Machine-learning estimates, not calculations

Pm-3n Nb3Au(110) on Fm-3m YH2(110) by ML-estimated r²SCAN+rVV10 -> work of separation W_sep 2.5 J/m²
I41/amd YSi2(001) on P-3m1 AgScSe2(0001) by ML-estimated r²SCAN+rVV10 (remark: this method failed a lab check: work of separation) -> work of separation W_sep 1.29 J/m²
technetium(0001) (P63/mmc) on top of scandium trialuminide (111) (Pm-3m) by ML-estimated r²SCAN+rVV10 -> work of separation W_sep 3.97 J/m²
tellurium trioxide (01-12) (R-3c) on top of beryllium sulfide (110) (F-43m) by ML-estimated r²SCAN+rVV10 -> work of separation W_sep 1.58 J/m²
indium(I) bromide (010) (Cmcm) on top of barium telluride (100) (Fm-3m) by ML-estimated r²SCAN+rVV10 -> work of separation W_sep 0.37 J/m²
PtSn2(110) (Fm-3m) on top of tin(101) (I41/amd) by ML-estimated r²SCAN+rVV10 -> work of separation W_sep 1.16 J/m²
iron(100) (Im-3m) on top of Hf3AlN(021) (Cmcm) by ML-estimated r²SCAN+rVV10 -> work of separation W_sep 4.81 J/m²
rhenium(10-10) (P63/mmc) on top of cobalt(10-10) (P63/mmc) by ML-estimated r²SCAN+rVV10 -> work of separation W_sep 4.35 J/m²
Gd2BiO2(101) (I4/mmm) on top of titanium monoselenide (10-10) (P63/mmc) by ML-estimated r²SCAN+rVV10 -> work of separation W_sep 1.02 J/m²
lead metaantimonate (11-20) (P-31m) on top of barium metasilicate (001) (P212121) by ML-estimated r²SCAN+rVV10 -> work of separation W_sep 1.29 J/m²
NdMg2(111) (Fd-3m) on top of Ti2InN(0001) (P63/mmc) by ML-estimated r²SCAN+rVV10 -> work of separation W_sep 2.91 J/m²
4H silicon carbide (0001)A on top of tin disulfide (0001) (P-3m1) by ML-estimated r²SCAN+rVV10 -> work of separation W_sep 1.52 J/m²
Co2MnSi(110) (Fm-3m) on top of LaRh(001) (Cmcm) by ML-estimated r²SCAN+rVV10 -> work of separation W_sep 2.8 J/m²
HgCdTe2(100) (P-4m2) [zincblende (110)] on top of RbHoSe2(10-14) (R-3m) by ML-estimated r²SCAN+rVV10 -> work of separation W_sep 0.38 J/m²
Fddd TiSi2(111) on P21/c MoO2(10-1) by ML-estimated r²SCAN+rVV10 -> work of separation W_sep 1.68 J/m²
nickel germanide (101) (Pnma) on top of gallium arsenide (111)A (F-43m) by ML-estimated r²SCAN+rVV10 (remark: this method failed a lab check: work of separation) -> work of separation W_sep 1.66 J/m²